Surrogate-model predictions for known or invented materials (not calculations):

Formula  Symmetry  Theory  Result
VSe2/1L-InSe contact  -  ML-r2SCAN+rVV10  work per unit area to rigidly separate the interface 0.25 J m-2
C10H10Cl4I2N2O2U  #12  ML-r2SCAN+rVV10  predicted bandgap energy 2.23 eV